Surrogate-model predictions

anti-ThCr2Si2-type Gd2BiO2(103)/tetragonal WSi2(001) was studied in ML-predicted r2SCAN+rVV10, where its work of interfacial separation equals 1.72 J/m^2.
Cu3Au(111) on NiGe(011) (MnP structure) was studied in ML-predicted r2SCAN+rVV10 (remark: this method has passed no lab check, and failed one on pairs that react), where its work of separation (WoS) equals 2.31 J/m^2.
Within ML-predicted r2SCAN+rVV10, fluorite-type DyH2(111)/hexagonal Ti(10-10) is found to have a work of interfacial separation of 2.29 J/m^2.
P63/mmc Er(10-11) on I4/mcm Mo5Si3(100) was studied in ML-predicted r2SCAN+rVV10, where its work of interfacial separation equals 3.51 J/m^2.
tetragonal Y2BiO2(101)/orthorhombic BaCl2(001) was studied in ML-predicted r2SCAN+rVV10 (remark: this method failed a lab check: work of separation), where its work of interfacial separation equals 0.63 J/m^2.
body-centered tetragonal In(001)/L12 ScRh3(110) was studied in ML-predicted r2SCAN+rVV10, where its work of interfacial separation equals 3.37 J/m^2.
cubic Sc3InN(100)/monoclinic TaON(100) was studied in ML-predicted r2SCAN+rVV10 (remark: this method failed a lab check: work of separation), where its work of interfacial separation equals 2.4 J/m^2.
monoclinic Ni5Ge3(100)/cubic BaS(100) was studied in ML-predicted r2SCAN+rVV10 (remark: this method failed a lab check: work of separation), where its work of interfacial separation equals 1.58 J/m^2.
Within ML-predicted r2SCAN+rVV10, Fm-3m Pt(111) on P63/mmc MoS2(0001) (remark: this method failed a lab check: work of separation) is found to have a work of interfacial separation of 1.16 J/m^2.
Within ML-predicted r2SCAN+rVV10, Pm-3m LiTl(100) on Fm-3m ScS(100) is found to have a work of interfacial separation of 0.75 J/m^2.
Within ML-predicted r2SCAN+rVV10, hexagonal Ru(10-10)/pyrite-type RuSe2(100) (remark: this method failed a lab check: work of separation) is found to have a work of interfacial separation of 2.85 J/m^2.
cubic CoSi2(110)/tetragonal Si3Ge(110) [diamond structure (100)] was studied in ML-predicted r2SCAN+rVV10 (remark: this method failed a lab check: work of separation), where its work of interfacial separation equals 2.74 J/m^2.
orthorhombic YSi(010)/cubic SrMg(110) was studied in ML-predicted r2SCAN+rVV10, where its work of interfacial separation equals 1.12 J/m^2.
bcc V(100)/orthorhombic IrGe(011) was studied in ML-predicted r2SCAN+rVV10, where its work of interfacial separation equals 4.47 J/m^2.
Within ML-predicted r2SCAN+rVV10, the Ca-ended CaZrO3(010)/Ni(001) interface (remark: this method failed a lab check: a work of adhesion's change between two substrates) is found to have a work of separation (WoS) of 1.45 J/m^2.
SnSe(100) [Pnma]/tetragonal AlInP2(100) [zincblende (110)] was studied in ML-predicted r2SCAN+rVV10, where its work of interfacial separation equals 0.54 J/m^2.